Predictions of a model fitted to DFT for real and hypothetical materials (not first-principles results).

compound; symmetry; functional; result
orthorhombic Sr(NH3)2(BH4)2; Pnc2; ML-HSE06; electronic permittivity 2.40
orthorhombic LaAg2GaS4; I222; ML-HSE06; electronic permittivity 6.68
monoclinic Cd3Al6SiP4Se8; P2; ML-r²SCAN; electronic permittivity by r2SCAN 6.41
monoclinic RbNaNd2Ga8S16; C2/m; ML-r²SCAN; electronic permittivity 4.99
triclinic Cu2ZnGeSeO3; P1; ML-r²SCAN; electronic permittivity 6.50
CuAlTeS; I212121; ML-HSEsol; electronic permittivity 6.68
hexagonal ZnSi2O5; P6_3/mmc; ML-HSE06; electronic permittivity 2.40
triclinic trimethylamine borane; P-1; ML-r²SCAN; electronic permittivity 2.32
monoclinic Hf6P2N4O3; C2; ML-HSE06; electronic permittivity 7.96
orthorhombic Be2InPN4; Pmn2_1; ML-r²SCAN; electronic permittivity by r2SCAN 4.82
monoclinic Na5UO6; C2/m; ML-r2SCAN+U and HSE06; electronic permittivity 3.09
orthorhombic Cr3S3I2Br; Pmmn; ML-HSE06; electronic permittivity 6.84
Ru2Te5O13; P-1; ML-r2SCAN and r2SCAN+rVV10; electronic permittivity 6.22
orthorhombic CdMn3O7; Pnma; ML-r²SCAN; electronic permittivity 6.32
rhombohedral Al3Cd9Ga3Ge2Se21; R3; ML-HSE06; electronic permittivity 6.14
monoclinic Y3Sc3Ag2O12; P2/m; ML-HSE06, on the structure from r2SCANh; electronic permittivity in HSE06 5.17
trigonal B22P3S4; P-3m1; ML-HSEsol; electronic permittivity 5.94
MgZr(BO3)2; P63/m; ML-r²SCAN; electronic permittivity by r2SCAN 3.32
B4As3P; P-43m; ML-r2SCAN and r2SCAN+rVV10; electronic permittivity 9.1
orthorhombic aluminum arsenate; P2_12_12; ML-r²SCAN; electronic permittivity 2.64
CaV2O6; C2; ML-HSE06; electronic permittivity 3.31
Ba2Al2Se5; P21/c; ML-r²SCAN; electronic permittivity 5.02
cubic rubidium manganese trichloride; Pm-3m; ML-HSE06; electronic permittivity 2.98
rhombohedral LuCr(BO3)2; R-3; ML-HSE06, on the structure from r2SCAN+U; electronic permittivity 3.56